# ML estimates for possibly hypothetical materials (not first-principles results)

ML-PBEsol run on GaNaH3BP2O10 [C2/c] finished: shear modulus = 42.5 GPa